Estimates, from a fitted model

For each compound: ML-estimated Young modulus [GPa]; ML-estimated melting temperature [K]; ML-estimated thermal conductivity [W/(m K)]; ML-estimated Debye temperature [K]
K4CdAs14 = 30.4, 810, 0.85, 188
LiMg4NbC4 = 166, 1800, 12.4, 592
PrFe5.17Ga6.83 = 156, 1400, 8.6, 358
Tm6Te10O39 = 168, 1500, 3.57, 410
FeCo2 (P6222) = 191, 1700, 101, 436
Zr1.78Sn2.22 = 151, 1800, 10.0, 304
Ta0.54Co0.0185Fe0.3515Al0.09 = 256, 1900, 10.7, 341
SmAgGe = 130, 1700, 1.99, 306
Ti0.54Ta0.187Hf0.033V0.24C (Fm-3m) = 471, 2900, 17.2, 738
Ba2YZn3O7 = 132, 1900, 2.03, 375
CdSnSiO5 = 145, 1700, 3.87, 441
Cu8B4I9Mo7 = 62, 1100, 1.90, 194
NdHo2NbO7 = 193, 2300, 0.89, 434
VRhNi = 271, 1600, 29.3, 446
SrB2C2 = 206, 2400, 28.6, 661
Mg0.92Cu0.08O (Fm-3m) = 272, 2400, 11.7, 836